Neural-network predictions for real and hypothetical materials.

ML-r2SCAN meta-GGA run on amorphous Si69Sr18Al13 oxynitride with 21% N (remark: a learned potential made the glass) finished: estimated gap with tail states = 3.64 eV
ML-r2SCAN meta-GGA run on (SiO2)0.61(TiO2)0.39 glass (remark: a learned potential made the glass) finished: estimated gap with tail states = 3.35 eV